Estimates from a network trained on simulations for known or invented materials (not first-principles results)

orthorhombic TaNbB3 (Cmcm, No. 63), V_Nb^{0} center, Nb-rich regime / ML-DFT-r2SCAN / formation energy 2.62 eV
amorphous 41.9ZnO-32.5HfO2-20.9CaO-4.7Al2O3 (mol%) / ML-r²SCAN with HSE06's shift (remark: a learned potential made the glass; this method failed a lab check) / predicted optical gap E_opt from Tauc extrapolation 4.23 eV